Learned estimates of DFT results for known or invented materials.

When CrH₂MnO₈Se (space group P2₁/c, #14) is calculated with ML-r2SCAN+U and HSE06, the electronic dielectric constant is 3.7.
We ran ML-r2SCAN and r2SCAN+rVV10 on Sn4GeS6 (space group Cc) and found that its electronic dielectric constant is 9.
We ran ML-HSE on BaCaO₆Sn₂ (space group P6₃/mmc, #194) and found that its electronic dielectric constant is 3.4.
We ran ML-HSE on V2As2O7 (space group I41md) and found that its electronic dielectric constant is 3.9.